Values estimated by a neural network for possibly hypothetical materials (not first-principles results)

Calculations on Li2BaCaTe3 [C2/m] with ML-DFT-HSE06 yield a predicted band gap of 2.4 eV.
With ML-DFT-HSE06, we obtain for Ga2Te [Pnma, No. 62] a predicted band gap of 0.0 eV.
With ML-DFT-HSE06, we obtain for Cs6Si43H6 [R32, No. 155] a predicted band gap of 1.0 eV.
Calculations on SrMgCdP2 [C2/m, No. 12] with ML-DFT-HSE06 yield a predicted band gap of 1.9 eV.
Calculations on Ca2TeRuO6 [P-1, No. 2] with ML-DFT-HSE06 yield a predicted band gap of 1.8 eV.
Calculations on Ba2CaSn2Sb4 [C2/m] with ML-DFT-HSE06 yield a predicted band gap of 0.0 eV.
With ML-evGW0, we obtain for Na4Hf2Si3O12 [R-3c] a predicted band gap of 7.7 eV.
Calculations on Si3Sn8GeO16 [P-1, No. 2] with ML-DD-r2SCANH with spin-orbit coupling yield a predicted band gap of 3.5 eV.
With ML-DFT-HSE06, we obtain for Zn2Cd3Sn3Pb2Cl30 [P1, No. 1] a predicted band gap of 2.4 eV.
Calculations on Be2Si2Sb3P [C2] with ML-GW (G₀W₀@r2SCAN) yield a predicted band gap of 1.2 eV.
With ML-DFT-HSE06, we obtain for Mg3Fe2Co3F17 [P21/c, No. 14] a predicted band gap of 2.9 eV.
With ML-QSGW, we obtain for OsNi2 [Cmce] a predicted band gap of 0.6 eV.
With ML-DFT-HSE06, we obtain for Pb19H16ClNO [P-1, No. 2] a predicted band gap of 0.2 eV.
Calculations on K5ReO6 [C2/m, No. 12] with ML-QSGW yield a predicted band gap of 5.7 eV.
Calculations on MnNiIr6 [P-3m1, No. 164] with ML-DFT-HSE06 yield a predicted band gap of 0.0 eV.
With ML-DD-r2SCANH with spin-orbit coupling, we obtain for NaAlSe2 [I4/mcm, No. 140] a predicted band gap of 4.0 eV.